Estimated by a model fitted to DFT

compound	theory	work of separation [J/m²]
Pm-3m ScRh3(110) on Fd-3m LaNi2(100)	ML-estimated r2SCAN+rVV10	3.7